Machine-learning estimates, not calculations

{"compound": "cubic actinium (111) on cubic MgPd (111)", "method": "estimated r2SCAN+rVV10", "W_sep [J m-2]": 2.69}
{"compound": "orthorhombic iron monoboride (210) on tantalum nitride (10-10) [P-6m2]", "method": "estimated r2SCAN+rVV10", "W_sep [J m-2]": 2.22}
{"compound": "tetragonal molybdenum dioxide (100) on orthorhombic RuAl2 (001)", "method": "estimated r2SCAN+rVV10", "remark": "this method failed a lab check: work of separation", "W_sep [J m-2]": 2.27}
{"compound": "monoclinic LiTa3O8 (110) on tetragonal InGaAs2 (100) [zincblende (110)]", "method": "estimated r2SCAN+rVV10", "W_sep [J m-2]": 0.42}
{"compound": "orthorhombic cobalt monoboride (001) on orthorhombic dinickel silicide (001)", "method": "estimated r2SCAN+rVV10", "W_sep [J m-2]": 4.6}
{"compound": "Im-3m K(111) on P63/mcm Hf5Si3(0001)", "method": "estimated r2SCAN+rVV10", "W_sep [J m-2]": 1.12}
{"compound": "monoclinic niobium diantimonide (10-1) on cubic NiMnSb (111)", "method": "estimated r2SCAN+rVV10", "W_sep [J m-2]": 2.07}
{"compound": "CuZn(110) on ZnO(11−20) (wurtzite structure)", "method": "estimated r2SCAN+rVV10", "remark": "this method failed a lab check: a work of adhesion's change between two substrates", "W_sep [J m-2]": 1.26}